Estimates for ideal, clean interfaces

Task: estimate the ML-estimated r2SCAN+rVV10 result for ScPt3 (111) on an ε-GaSe (0001) substrate (remark: this method failed a lab check: work of separation).
Answer: work of separation 0.96 J/m²

Task: estimate the ML-estimated r2SCAN+rVV10 result for I4/mmm NbGa3(101) on Pm-3n Nb3Ge(111).
Answer: work of separation 3.86 J/m²

Task: estimate the ML-estimated r2SCAN+rVV10 result for Zr (10-10) on a ScRh3 (100) substrate.
Answer: work of separation 5.65 J/m²

Task: estimate the ML-estimated r2SCAN+rVV10 result for Tl (0001)/YB-ended aluminium diboride-structured YB2 (11−21) (remark: this method has passed no lab check, and failed one on pairs that react).
Answer: work of separation 1.15 J/m²